# A fitted model's guesses for known or invented materials

ML-DFT (r2SCAN) run on BaNiC2 [P4/mmm] finished: intrinsic resistivity at 300 K = 43.8 micro-ohm cm
ML-DFT (r2SCAN) run on tetragonal ZrTiSi3 [I4mm] finished: intrinsic resistivity at 300 K = 22.4 micro-ohm cm
ML-DFT (r2SCAN) run on monoclinic Ta6Al4Cu2Au2C3 [Cm] finished: intrinsic resistivity at 300 K = 38.3 micro-ohm cm
ML-DFT (r2SCAN) run on tetragonal YReCoSi2 [P4/nmm] finished: intrinsic resistivity at 300 K = 39.2 micro-ohm cm
ML-DFT (PBEsol) run on MoFe5Pt6 [Immm] finished: intrinsic resistivity at 300 K = 17.1 micro-ohm cm
ML-DFT (r2SCAN) run on rhombohedral Tb5GeTe5 [R-3] finished: intrinsic resistivity at 300 K = 38.6 micro-ohm cm
ML-DFT (PBEsol) run on tetragonal KFeP [P4/nmm] finished: intrinsic resistivity at 300 K = 37.2 micro-ohm cm
ML-DFT (r2SCAN) run on tetragonal La2ZrSi2 [P4/mbm] finished: intrinsic resistivity at 300 K = 120 micro-ohm cm
ML-DFT (PBEsol) run on rhombohedral Li2SrMg2Ge2 [R-3m] finished: intrinsic resistivity at 300 K = 59 micro-ohm cm
ML-DFT (r2SCAN) run on hexagonal TiCrC2 [P63/mmc] finished: intrinsic resistivity at 300 K = 52 micro-ohm cm
ML-DFT (r2SCAN) run on orthorhombic ReScB2 [Amm2] finished: intrinsic resistivity at 300 K = 27.7 micro-ohm cm
ML-DFT (PBEsol) run on Zr5Sb [C2/m] finished: intrinsic resistivity at 300 K = 80 micro-ohm cm